Estimates, from a fitted model

For each compound: ML-estimated Debye temperature θ_D [kelvin]; ML-estimated thermal conductivity [W/(m K)]; ML-estimated bulk modulus [GPa]
Nb2BP3O12: 450 3.5 48.4
C2N0.3PtRb1.7: 190 2.0 37.5
Sm2Zr1.9Ti0.1O7: 510 1.7 169
Nb3CuO5: 450 5.6 184
Pm-3n Cd3Co: 230 18 84
Mo0.25Nb0.75P4.2: 550 6.2 127
Al6InSe4: 260 5.0 45.2
CsEuO2: 250 2.6 70